Estimates, from a fitted model

For each compound: ML-estimated longitudinal sound velocity [km·s⁻¹]; ML-estimated formation enthalpy per atom [eV atom⁻¹]
Fe1.07Se0.1Te0.9 = 3.09 -0.17
Dy2NiGe2 (dysprosium nickel germanide) = 4.62 -0.87
HfTa2 intermetallic (Fd-3m, cubic) = 3.65 -0.04
SrAg2SnSe4 (strontium silver tin selenide) = 3.10 -0.78
Ca2TeSe = 4.47 -2.10
Zn0.9Co0.1Se (zinc cobalt selenide) = 4.28 -0.79
TiMoFe intermetallic = 6.1 -0.20
Na3Al2F9 (sodium aluminum fluoride) = 5.8 -3.60
IF3 = 2.44 -1.33
Na11V2InTe12 (sodium vanadium indium telluride) = 2.59 -0.79
Ag2S0.95O0.05 = 3.18 -0.11
CsAlP4 (cesium aluminum phosphide) (Pnma, orthorhombic) = 3.92 -0.55
BiPdSeO = 3.59 -0.70
RbNi2S2 (rubidium nickel sulfide) = 3.81 -0.74
Ce0.99Er0.01 intermetallic = 2.30 -0.08
NbAgHg2O4 (niobium silver mercury oxide) = 3.44 -1.39
Be2Ti0.96V0.04O4 (beryllium titanium vanadium oxide) = 9.8 -3.15
V1.2Fe0.8O3 (vanadium iron oxide) (R-3c, rhombohedral) = 7.1 -2.21
Fe0.3Mn0.7 intermetallic (Im-3m, cubic) = 5.4 -0.04
Se0.98S0.02 = 2.62 0.03
Zr1.12Ir0.931Pt0.049Sb0.9 (zirconium iridium platinum antimonide) = 4.73 -1.01
Na0.968Ca0.02Al0.98Mg0.032Si2O6 = 8.7 -3.16
LuNi0.86Co0.14Sb (lutetium nickel cobalt antimonide) (F-43m, cubic) = 4.45 -0.88
LaIn3Ni3 intermetallic = 4.12 -0.39